Compound  Symmetry  System  Functional  Remark  Result
a-TiO2–TeO2 (53 mol% TiO2, 47 mol% TeO2)  -  -  an ML model of a learned potential  -  density 4.44 g/cm³
BP  P63mc  Si on P's site, in the growth that favours it most  ML-r²SCAN with HSE06 band edges  further charges may be stable  formation energy with Fermi level in mid gap 0.59 eV
MnMoNiSn  F-43m  -  ML-r²SCAN  -  estimated band gap 0.00 eV
Rh(111) on Ti-ended Ti2GaC(0001) (211 MAX structure)  -  -  ML-r²SCAN+rVV10  this method failed a lab check  work of separation 6.19 J/m²
tetragonal SrNiAuP(102) slab  #129  -  ML-r²SCAN  -  work function 3.48 eV
monoclinic HoAg16In15Te16S16(20-3) slab  #5  -  ML-r²SCAN  -  surface energy 0.34 J/m²
orthorhombic Zr3C2Br2  #71  -  ML-r²SCAN  -  energy of formation -1.25 eV per atom
Ag(La) alloy at 550 K  -  -  ML-r²SCAN  -  free energy of segregation to grain boundaries -0.94 eV